# Neural-network predictions for known or invented materials (not calculations)

Calculations on the point defect Cu$_{i}$ in tetragonal Cu$_{2}$Se (copper(I) selenide) (#96) (at the chemical potential limit most favorable to the defect) with ML-r2SCAN with HSE06 band edges (remark: further charges may be stable) yield a formation energy with the Fermi level at midgap of 0.90 eV.